Approximate values from a learned model for materials that may not exist (not calculations).

When Ba2Al2O5 (Ima2) is calculated with ML-r²SCAN, the total IR intensity is 6893 km/mol.
When BaZnSiO4 (barium zinc orthosilicate) (Pnma) is calculated with ML-r2SCAN+U and HSE06, the total IR intensity is 4134 km/mol.
When Sr2Cr2Fe2NiO4F11 (C2) is calculated with ML-r2SCAN+U and PBEsol+U, the total IR intensity is 10808 km/mol.
When Ce2Li3Na3S12Y4 (P2_1/m) is calculated with ML-r²SCAN, the total IR intensity is 9518 km/mol.
When As2Ru3Ti2 (R3m) is calculated with ML-r²SCAN, the total IR intensity is 7616 km/mol.
When AlBi2InS2Te4 (I-4) is calculated with ML-r2SCAN+rVV10 and r2SCAN, the total IR intensity is 4157 km/mol.
We ran ML-r2SCAN+rVV10 and r2SCAN on AsO4P (Pnma) and found that its total IR intensity is 5388 km/mol.
When Ca2NCl (calcium nitride chloride) (R-3m) is calculated with ML-r²SCAN, the total IR intensity is 2788 km/mol.
When S4Te3Y4 (C2/m) is calculated with ML-r2SCAN+rVV10 and r2SCAN, the total IR intensity is 5095 km/mol.
We ran ML-r2SCAN+rVV10 and r2SCAN on BeHg3Te4 (P2_13) and found that its total IR intensity is 1755 km/mol.
When LaLiSnTe3 (P21/m) is calculated with ML-r2SCAN+rVV10 and r2SCAN, the total IR intensity is 2078 km/mol.
We ran ML-r2SCAN+U and HSE06 on Li8Ni8Sn7PbF56 (I-4m2) and found that its total IR intensity is 13528 km/mol.
We ran ML-r2SCAN+rVV10 and HSE06 on CoF6FrNi (Imma) and found that its total IR intensity is 2533 km/mol.
We ran ML-r²SCAN on PbGe2O4 (P42/mbc) and found that its total IR intensity is 6012 km/mol.
When HfLaSe6YYb (P1) is calculated with ML-r²SCAN, the total IR intensity is 2931 km/mol.
We ran ML-r²SCAN on Al2Hf2Te7 (C2/c) and found that its total IR intensity is 2778 km/mol.
When Au2Ba2O3 (C2/m) is calculated with ML-r²SCAN, the total IR intensity is 2901 km/mol.
We ran ML-r2SCAN+rVV10 and r2SCAN on CoInS3 (R-3) and found that its total IR intensity is 953 km/mol.
When O12S3SrZr (R3c) is calculated with ML-r²SCAN, the total IR intensity is 17209 km/mol.
When Br2ORu (Immm) is calculated with ML-r2SCAN+rVV10 and HSE06, the total IR intensity is 7531 km/mol.
We ran ML-r²SCAN on CrMg3N3 (P6_3/mmc) and found that its total IR intensity is 6706 km/mol.
We ran ML-r²SCAN on LiAlSe2 (lithium aluminum selenide) (I-42d) and found that its total IR intensity is 1321 km/mol.
We ran ML-PBEsol+U on Cs3In4Ge3O7 (P1) and found that its total IR intensity is 8721 km/mol.
When AlNa3O3 (P-1) is calculated with ML-r2SCAN+U and HSE06, the total IR intensity is 2660 km/mol.
When CoErO6Te (R3) is calculated with ML-r²SCAN, the total IR intensity is 6347 km/mol.
When LaO5SiSm (C2/m) is calculated with ML-r²SCAN, the total IR intensity is 6429 km/mol.
We ran ML-r²SCAN on AsRuS (P2_1/c) and found that its total IR intensity is 1584 km/mol.
When Cl9Cs3P2 (P-3m1) is calculated with ML-r2SCAN+rVV10 and r2SCAN, the total IR intensity is 4795 km/mol.
When AgF2MoO4P (P2_12_12_1) is calculated with ML-r2SCAN+U and HSE06, the total IR intensity is 6739 km/mol.
When Ba3Ca3Fe2Te8 (P2_1/c) is calculated with ML-r2SCAN+rVV10 and r2SCAN, the total IR intensity is 2534 km/mol.
We ran ML-r²SCAN on Y2MgPtO6 (P21/c) and found that its total IR intensity is 6980 km/mol.
When Br4F8GaK3Tl2 (Imm2) is calculated with ML-r2SCAN+rVV10 and r2SCAN, the total IR intensity is 3401 km/mol.